According to ML-r2SCAN+rVV10 with HSE06 band edges, TiAl(101) on ZnAl2O4(001) (spinel structure) has an electron barrier of 1.9 eV.
According to ML-r2SCAN+rVV10 with HSE06 band edges, CuZn(110) on fluorite-type BaF2(110) has an electron barrier of 3.7 eV.
According to ML-r2SCAN+rVV10 with HSE06 band edges, Au(111) on Nb2O5(100) (B-type pentoxide structure) has an electron barrier of 0.5 eV.
According to ML-r2SCAN+rVV10 with HSE06 band edges, Ni(001) on scheelite-type SrMoO4(112) has an electron barrier of 1.0 eV.